Estimates for ideal, clean interfaces

| compound | theory | remark | result |
|---|---|---|---|
| tetragonal Ba2ZrO4(001)/cubic CdTe(100) | ML-r²SCAN+rVV10 | - | work of interfacial separation 0.55 J/m^2 |
| α-Ge3N4(10-10)/cubic Ag3PO4(110) | ML-r²SCAN+rVV10 | - | work of interfacial separation 1.76 J/m^2 |
| cubic Nb3Pt(110)/monoclinic ScTaO4(010) | ML-r²SCAN+rVV10 | this method failed a lab check: work of separation | work of interfacial separation 1.9 J/m^2 |
| AlB2-type ThNi2(10-11)/orthorhombic Nb2C(100) | ML-r²SCAN+rVV10 | - | work of interfacial separation 3.73 J/m^2 |
| P63/mmc K3Sb(0001) on P-3m1 CaZn2P2(0001) | ML-r²SCAN+rVV10 | - | work of interfacial separation 0.48 J/m^2 |
| antifluorite Li2O(111)/cubic CoCr2O4(110) | ML-r²SCAN+rVV10 | - | work of interfacial separation 1.14 J/m^2 |
| Pm-3m Ba3SnO(110) on Pm-3m TmTl(100) | ML-r²SCAN+rVV10 | - | work of interfacial separation 1.21 J/m^2 |
| Bi(0001) deposited on wolframite-type InTaO4(010) | ML-r²SCAN+rVV10 | this method failed a lab check: a work of adhesion's change between two substrates | work of separation (WoS) 0.49 J/m^2 |
| pyrite-type RuTe2(110)/cubic Si(110) | ML-r²SCAN+rVV10 | - | work of interfacial separation 1.98 J/m^2 |
| tetragonal CrO2(100)/α-Ta(100) | ML-r²SCAN+rVV10 | - | work of interfacial separation 4 J/m^2 |
| hexagonal Na3P(0001)/rhombohedral Al2O3(0001) | ML-r²SCAN+rVV10 | - | work of interfacial separation 2.3 J/m^2 |
| hexagonal LaSeF(0001)/orthorhombic BaCu2Se2(101) | ML-r²SCAN+rVV10 | - | work of interfacial separation 1.11 J/m^2 |